Estimated by a model fitted to DFT

ML-predicted r2SCAN+rVV10 run on Ni(001) on B-terminated W2B(001) (remark: this method has passed no lab check, and failed one on pairs that react) finished: work of separation = 4.5 J/m²
ML-predicted r2SCAN+rVV10 run on skutterudite IrAs3(100) deposited on tetragonal PbTiO3(210) finished: work of separation = 0.9 J/m²
ML-predicted r2SCAN+rVV10 run on monoclinic Pt3Si(11-1) deposited on orthorhombic Fe3Al2Si4(010) finished: work of separation = 3.77 J/m²
ML-predicted r2SCAN+rVV10 run on Ce(001) on LaOBr(001) (matlockite structure) (remark: this method failed a lab check: a work of adhesion's change between two substrates) finished: work of separation = 0.74 J/m²
ML-predicted r2SCAN+rVV10 run on hexagonal MoN(11-20) deposited on trigonal Sc2C(0001) finished: work of separation = 3.66 J/m²
ML-predicted r2SCAN+rVV10 run on P4/nmm SnO(001) on I41/amd TiO2(112) finished: work of separation = 0.45 J/m²
ML-predicted r2SCAN+rVV10 run on tetragonal InBi(001) deposited on defect chalcopyrite ZnAl2Se4(001) (remark: this method failed a lab check: work of separation) finished: work of separation = 0.43 J/m²
ML-predicted r2SCAN+rVV10 run on Pm-3m TbHg(111) on F-43m SiC(100) (remark: this method failed a lab check: work of separation) finished: work of separation = 4.06 J/m²